Estimated by a model fitted to DFT

{"compound": "wurtzite aluminum nitride", "space_group": "P6_3mc", "system": "complex of a beryllium-on-aluminum substitution and a chlorine-on-nitrogen substitution (Be_{Al}–Cl_{N})", "method": "estimated DFT-HSE06", "remark": "shallow levels aren't counted", "transition level above valence band (+1/-1) [eV]": 5.32}
{"compound": "θ-aluminum oxide", "system": "complex of a silicon-on-aluminum substitution and interstitial cobalt (Si_{Al}–Co_{i})", "method": "estimated DFT-HSE06", "binding energy (positive if they attract) (Si_Al(+1) + Co_i(-1) → Si_Al–Co_i(0)) [eV]": 1.37}
{"compound": "monoclinic IGZO", "space_group": "P2/m", "system": "complex of a magnesium-on-gallium substitution and a rhenium-on-zinc substitution (Mg_{Ga}–Re_{Zn}), alloy in an ordered configuration", "method": "ML-DFT-HSE06", "binding energy (positive if they attract) (Mg_Ga(-1) + Re_Zn(+1) → Mg_Ga–Re_Zn(0)) [eV]": 0.45}
{"compound": "monoclinic ordered Hf0.5Zr0.5O2", "space_group": "Pc", "system": "complex of a tungsten-on-hafnium substitution and interstitial carbon (W_{Hf}–C_{i}), alloy in an ordered configuration", "method": "surrogate DFT-HSE06", "binding energy (positive if they attract) (W_Hf(0) + C_i(0) → W_Hf–C_i(0)) [eV]": 1.52}